# Values estimated by a neural network for possibly hypothetical materials

We ran ML-DFT (r2SCAN) on a (0001) slab of As2C2HfTa3 (P3m1) and found that its E_vac − E_F is 5.36 eV.
When the (100) surface of TiCo2Ni6 (C2/m) is calculated with ML-DFT (r2SCAN), the E_vac − E_F is 4.60 eV.
When a (3 3 -1) slab of Pd5Si3 (C2/c) is calculated with ML-DFT (r2SCAN), the E_vac − E_F is 4.84 eV.
When a (0001) slab of AuCr4Rh2 (R-3m) is calculated with ML-DFT (r2SCAN), the E_vac − E_F is 4.58 eV.
We ran ML-DFT (r2SCAN) on a (3 0 1) slab of O3SrTa (Pnma) and found that its E_vac − E_F is 2.79 eV.
When the (001) surface of Sr4Zr25O40 (P2/m) is calculated with ML-DFT (PBEsol), the E_vac − E_F is 3.26 eV.
We ran ML-DFT (r2SCAN) on the (100) surface of Y4MnN5 (P4/nmm) and found that its E_vac − E_F is 2.72 eV.
We ran ML-DFT (r2SCAN) on the (001) surface of Mn2Al2B (Cmcm) and found that its E_vac − E_F is 4.10 eV.
We ran ML-DFT (r2SCAN) on the (01-18) surface of Li2MgGe (R-3m) and found that its E_vac − E_F is 3.37 eV.
When a (01-12) slab of Au4Bi12HfPt3 (P3m1) is calculated with ML-r²SCAN+rVV10, the E_vac − E_F is 4.25 eV.
We ran ML-DFT (r2SCAN) on a (1 1 0) slab of Co3MnPt (P2_1/m) and found that its E_vac − E_F is 4.48 eV.
When a (1 1 1) slab of B2Fe2Ni (Cmmm) is calculated with ML-DFT (r2SCAN), the E_vac − E_F is 5.05 eV.